two-layer Ni2SbTe2; ML-r²SCAN+rVV10 (remark: this method failed a lab check); interlayer separation energy: 0.423 J/m2
monoclinic BaAl3GaNi3Sb4O20 [P21]; ML-r²SCAN; estimated VBM–CBM gap: 2.01 eV
In31Sb16Te53 glass; ML-r²SCAN+rVV10 (remark: a learned potential made the glass); elastic modulus (E): 26.0 GPa
tetragonal Nd3H19C10S3N6O29 [P43], interchange of one C atom and one Nd atom, charge: 0; ML-r²SCAN; antisite pair formation energy (nearby sites): 5.38 eV
monoclinic cesium metatantalate (CsTaO3) [P21]; ML-r²SCAN; static dielectric constant: 12.9
tetragonal calcium metastannate (CaSnO3) [I4/mcm], Ca self-interstitial; ML-HSE (remark: further charges may be stable); (1+/0) thermodynamic transition level above the valence band edge: 4.06 eV
trigonal SrLaNiI2O10 [P3]; ML-r²SCAN; static dielectric constant: 13.7
Ba3P4(010) (Fdd2)/BAs(110) (F-43m) interface; ML-r²SCAN+rVV10 (remark: this method failed a lab check); work of interfacial separation: 0.78 J/m2
monoclinic Sr3Mg5In10Sn3 [P2/c], (100) surface; ML-r²SCAN; surface energy γ: 0.53 J/m2
triclinic InCoO3 [P-1]; ML-HSE; estimated VBM–CBM gap: 2.98 eV
RuAl(110) on BaO-ended BaZrO3(001) (cubic perovskite structure); ML-r²SCAN+rVV10 (remark: this method failed a lab check); work of separation (WoS): 0.87 J/m2
tetragonal CaThGeTe [P4/mmm]; ML-HSE; estimated VBM–CBM gap: 0.00 eV